Estimated by a model fitted to DFT

Calculations on a Pd–Si defect pair (PdGe–SiGe) in diamond-cubic Ge (space group No. 227) with ML-DFT-HSE06 yield an Eb for neutral defects (positive means attraction) of 0.07 eV.

With ML-estimated DFT-HSE06, we obtain for Nb on Al's site next to interstitial Mn in wurtzite AlN (space group P63mc) an Eb for (Nb_Al-Mnᵢ)•••• formed from Nb_Al•• + Mnᵢ•• (positive means attraction) of -1.59 eV.

With ML-estimated DFT-HSE06, we obtain for an Y–F defect pair (Y_Al–Fᵢ) in alpha-Al₂O₃ an Eb for (Y_Al-Fᵢ)•• formed from Y_Al• + Fᵢ• (positive means attraction) of 0.35 eV.

Calculations on a Sc–Ta defect pair (ScSn–TaSn) in rutile SnO₂ with ML-estimated DFT-HSE06 yield an Eb for (Sc_Sn-Ta_Sn)× formed from Sc_Sn′ + Ta_Sn• (positive means attraction) of 0.74 eV.